# ML estimates (not first-principles results)

1. 1L-BiOBr/iridium (110) interface: ML-r2SCAN+rVV10 unrelaxed work of separation 0.76 J/m²
2. 1L-BiOCl/magnesium (0001) interface: ML-r2SCAN+rVV10 unrelaxed work of separation 0.33 J/m²
3. 1L-MoSSe (Se side down)/Ti2CCl2 interface: ML-r2SCAN+rVV10 unrelaxed work of separation 0.29 J/m²
4. 1L-MoS2/ruthenium (10-10) interface: ML-r2SCAN+rVV10 unrelaxed work of separation 1.84 J/m²
5. 1L-WSi2N4/cobalt disilicide (110) interface: ML-r2SCAN+rVV10 unrelaxed work of separation 0.35 J/m²
6. 1L-SnO/rhenium (10-10) interface: ML-r2SCAN+rVV10 unrelaxed work of separation 1.93 J/m²
7. 1L-MoTe2/niobium nitride (100) interface: ML-r2SCAN+rVV10 unrelaxed work of separation 1.15 J/m²
8. 1L-Bi2Te3/platinum (110) interface: ML-r2SCAN+rVV10 unrelaxed work of separation 2.72 J/m²
9. 1L-Sb2Te3/ruthenium (0001) interface: ML-r2SCAN+rVV10 unrelaxed work of separation 1.99 J/m²
10. 1L-GaS/AuIn2 (111) interface: ML-r2SCAN+rVV10 unrelaxed work of separation 0.28 J/m²
11. monolayer HfS2 on Y(0001): ML-r2SCAN+rVV10 unrelaxed work of separation 2.62 J/m²
12. 1L-PtS2/gold (100) interface: ML-r2SCAN+rVV10 unrelaxed work of separation 0.85 J/m²
13. 1L-GeSe/titanium carbide (100) interface: ML-r2SCAN+rVV10 unrelaxed work of separation 0.90 J/m²
14. 1L-PtSe2/palladium ditelluride interface: ML-r2SCAN+rVV10 unrelaxed work of separation 0.31 J/m²
15. 1L-PdSe2/zinc (10-10) interface: ML-r2SCAN+rVV10 unrelaxed work of separation 0.54 J/m²
16. 1L-MoSSe (Se side down)/palladium ditelluride interface: ML-r2SCAN+rVV10 unrelaxed work of separation 0.30 J/m²
17. 1L-phosphorene/bismuth (01-12) interface: ML-r2SCAN+rVV10 unrelaxed work of separation 0.40 J/m²
18. 1L-GeSe/gold (100) interface: ML-r2SCAN+rVV10 unrelaxed work of separation 1.03 J/m²
19. 1L-ZrNCl/ruthenium aluminide (110) interface: ML-r2SCAN+rVV10 unrelaxed work of separation 0.37 J/m²
20. 1L-MoSi2N4/Ti3C2Cl2 interface: ML-r2SCAN+rVV10 unrelaxed work of separation 0.29 J/m²
21. 1L-PdS2/HfSiS interface: ML-r2SCAN+rVV10 unrelaxed work of separation 0.29 J/m²
22. monolayer GaSe on ZrSiSe: ML-r2SCAN+rVV10 unrelaxed work of separation 0.26 J/m²
23. monolayer α-In2Se3 (tetrahedral In down) on VS2: ML-r2SCAN+rVV10 unrelaxed work of separation 0.25 J/m²
24. 1L-PbI2/lead (100) interface: ML-r2SCAN+rVV10 unrelaxed work of separation 0.22 J/m²